{"compound": "monoclinic Hf₂ThW₄N₁₂", "space_group": "No. 4", "method": "ML-r²SCAN", "bulk modulus [GPa]": 177}
{"compound": "junction between AlAs₁₋ₓPₓ (x = 0.1875) and Zn₀.₁₈₇₅Cd₀.₈₁₂₅S₀.₆₂₅Te₀.₃₇₅ grown on In₀.₁₂₅Ga₀.₈₇₅As(001)", "method": "ML-HSE06+SOC", "remark": "this method failed a lab check", "band offset VBM(AlAs₀.₈₁₂₅P₀.₁₈₇₅) − VBM(Zn₀.₁₈₇₅Cd₀.₈₁₂₅S₀.₆₂₅Te₀.₃₇₅) [eV]": -0.18}
{"compound": "junction between AlₓGa₁₋ₓP (x = 0.9375) and GaP grown on GaAs(001)", "method": "ML-HSE06+SOC", "remark": "this method failed a lab check", "band offset VBM(Al₀.₉₃₇₅Ga₀.₀₆₂₅P) − VBM(GaP) [eV]": -0.57}
{"compound": "orthorhombic SmNa₂RuB₂", "space_group": "No. 65", "method": "ML-r²SCAN", "G [GPa]": 19.4}
{"compound": "monoclinic MgPd₄Ni", "space_group": "No. 12", "method": "ML-r²SCAN", "estimated electronic band gap [eV]": 0.00}
{"compound": "Pt(N) alloy at 400 K", "method": "ML-r²SCAN", "GB segregation free energy [eV]": -0.45}
{"compound": "hexagonal Sr₁₂Mg₂Ag₅", "space_group": "No. 194", "method": "ML-r²SCAN+rVV10, quasi-harmonic to first order", "r²SCAN orientation-averaged coefficient of linear thermal expansion at 300 K [10⁻⁶/K]": 18.8}
{"compound": "monoclinic CeCoSn", "space_group": "No. 12", "method": "ML-r²SCAN+rVV10", "formation energy per atom [eV/atom]": -0.47}
{"compound": "rhombohedral Sn₂(CN₂)₃", "space_group": "No. 161", "system": "neutral nitrogen vacancy, μ_N at the N-rich limit", "method": "ML-r²SCAN", "formation enthalpy [eV]": 1.49}
{"compound": "TaPt₃–ZnO(0001) interface", "method": "ML-r²SCAN with HSE06 band edges", "remark": "this method failed a lab check", "E_c − E_F at the interface [eV]": -0.60}
{"compound": "HfGeO₄(112) (scheelite structure)/Cu(001) interface", "method": "ML-r²SCAN+rVV10 with HSE06 band edges", "E_c − E_F at the interface [eV]": 2.85}
{"compound": "orthorhombic LaYSc₂O₆", "space_group": "No. 26", "method": "ML-r²SCAN", "electronic part of the relative permittivity (ε_el)": 4.49}
{"compound": "tetragonal SrMg₅I₂Cl₈O(101) surface", "space_group": "No. 99", "method": "ML-r²SCAN+rVV10", "ionization potential (IP) [eV]": 6.46}
{"compound": "VTe₂–monolayer phosphorene interface", "method": "ML-r²SCAN+rVV10 with HSE06 band edges", "remark": "this method failed a lab check", "E_c − E_F at the interface [eV]": 0.96}
{"compound": "monoclinic In₂Pa₂O₇Cl₂", "space_group": "No. 12", "method": "ML-r²SCAN", "electron effective mass [mₑ]": 10.4}
{"compound": "rhombohedral CoNi", "space_group": "No. 146", "system": "cobalt vacancy diffusion, path: the easiest", "method": "ML-r²SCAN on a learned potential's paths", "migration energy ΔE_m [eV]": 1.07}
{"compound": "monoclinic NaPrO₂(130) surface", "space_group": "No. 14", "system": "from the bulk band edges", "method": "ML-r²SCAN", "remark": "4f levels left out", "ionization potential (IP) [eV]": 4.28}
{"compound": "tetragonal Nb₂In₂NiPb₂F₂₂", "space_group": "No. 121", "method": "ML-r²SCAN", "electron effective mass [mₑ]": 12.4}
{"compound": "TiB₂–AlGaN₂(101̄0) interface", "method": "ML-r²SCAN with HSE06 band edges", "remark": "this method failed a lab check", "E_c − E_F at the interface [eV]": 1.72}
{"compound": "Pt₇Cu–GaP(100) interface", "method": "ML-r²SCAN", "interfacial energy [J m⁻²]": -0.26}
{"compound": "Ru(101̄1)–monolayer WSSe (S side down) interface", "method": "ML-r²SCAN+rVV10", "unrelaxed W_sep [J m⁻²]": 1.58}
{"compound": "cubic RuGe", "space_group": "No. 198", "system": "aluminum atom occupying a germanium lattice site", "method": "ML-r²SCAN with HSE06 band edges", "remark": "further charges may be stable", "(0/-1) level relative to the valence band maximum [eV]": 0.00}
{"compound": "monoclinic Pt₁₇Ge₉", "space_group": "No. 8", "system": "Pt_Ge + Ge_Pt antisite pair, charge: 0", "method": "ML-r²SCAN", "formation energy of a pair of neighbouring anti-site defects [eV]": 1.15}
{"compound": "amorphous Ge₁₃Sb₅₀Te₁₆Se₂₁ (at.%)", "method": "ML-r²SCAN with HSE06's shift", "remark": "a learned potential made the glass; this method failed a lab check", "estimated Tauc gap [eV]": 0.40}